PtCoFe6 (10-11) surface (R-3m, rhombohedral); ML-RPBE; adsorption energy of atomic oxygen at the GGA-RPBE level: -0.54 eV
Si7N (100) surface (P-43m, cubic); ML-RPBE; adsorption energy of atomic sulfur at the GGA-RPBE level: -1.27 eV
Ti8GeSi7 (1-11) surface (P-1, triclinic); an ML model of the study of adsorption in HSE06 (starting from r2SCAN's structures); F adsorption energy (HSE06): -1.46 eV
Al2Nb6N (10-10) surface (P-3m1, trigonal); an ML model of the study of adsorption in HSE06+D4 (starting from r2SCAN's structures); H2O adsorption energy (HSE06+D4): -0.99 eV
MoBr (R-3m), (10-11) surface; an ML model of the study of adsorption in HSE06 (starting from r2SCAN's structures); S adsorption energy (HSE06): 0.00 eV
Sn3Ag3Ge2P6 (321) surface (I-43m, cubic); an ML model of the study of adsorption in HSE06 (starting from r2SCAN's structures); H adsorption energy (HSE06): -0.48 eV
Tl3Y2LaSe6 (100) surface (P2_1, monoclinic); ML-RPBE; adsorption energy of atomic oxygen at the GGA-RPBE level: 1.18 eV
Ni2InRhO6 (R3), (10-14) surface; ML-RPBE; adsorption energy of atomic nitrogen at the GGA-RPBE level: 1.33 eV
Al8Ca6Ra3O21 (100) surface (I-43d, cubic); ML-RPBE; adsorption energy of atomic carbon at the GGA-RPBE level: 4.19 eV
Mg3LaCa2 (100) surface (P4/mmm, tetragonal); an ML model of the study of adsorption in HSE06 (starting from r2SCAN+rVV10's structures); energy of adsorption of CO from the Heyd–Scuseria–Ernzerhof (HSE06) functional: -2.03 eV
PdY (010) surface (Cmcm, orthorhombic); ML-r2SCAN meta-GGA; r2SCAN-calculated adsorption energy E_ads for CO: -1.45 eV
FeIrCuZn (I-4m2), (110) surface; ML-r2SCAN meta-GGA; r2SCAN-calculated adsorption energy E_ads for OH: -0.44 eV